Calculated results with some random noise added

approximate HSE06 gives a complex of substitutional F on the O site and N at a site normally held by O at nearest-neighbour separation in monoclinic ZrO2 (P21/c) an energy lowering upon pairing, F_O(0) + N_O(-1) → F_O–N_O(-1) of 0.21 eV.
approximate HSE06 gives Be on Al's site next to Li on Al's site in wurtzite AlN (P63mc) a binding energy (positive if they attract) (Be_Al(0) + Li_Al(0) → Be_Al–Li_Al(0)) of 0.26 eV.